Properties predicted by machine learning for possibly hypothetical materials (not calculations):

We ran ML-r2SCAN+rVV10 on the interface between Cu(111) and Si3N4(10−10) (β-silicon nitride type) (remark: this method failed a lab check) and found that its work of separation is 1.94 J m⁻².
When the interface between CuZn(110) and rutile-type SnO2(110) is calculated with ML-r2SCAN+rVV10 (remark: this method failed a lab check), the work of separation is 1.53 J m⁻².
We ran ML-r2SCAN+rVV10 on the interface between Pt(111) and orthorhombic perovskite-type YAlO3(010) (remark: this method failed a lab check) and found that its work of separation is 1.87 J m⁻².
We ran ML-r2SCAN+rVV10 on Tl(0001) on Ti-ended CaTiO3(010) (orthorhombic perovskite structure) (remark: this method failed a lab check) and found that its work of separation is 0.60 J m⁻².
When the interface between Pt(111) and Hf-ended aluminium diboride-type HfB2(0001) is calculated with ML-r2SCAN+rVV10 (remark: this method failed a lab check), the work of separation is 6.13 J m⁻².
When the interface between Cu3Au(111) and calcium hexaboride-type YB6(111) is calculated with ML-r2SCAN+rVV10 (remark: this method failed a lab check), the work of separation is 1.94 J m⁻².
When Rh(001) on BaO-ended BaTiO3(001) (cubic perovskite structure) is calculated with ML-r2SCAN+rVV10 (remark: this method failed a lab check), the work of separation is 0.96 J m⁻².
We ran ML-r2SCAN+rVV10 on the interface between Ti(0001) and Sn-ended orthorhombic perovskite-type SrSnO3(010) (remark: this method failed a lab check) and found that its work of separation is 4.87 J m⁻².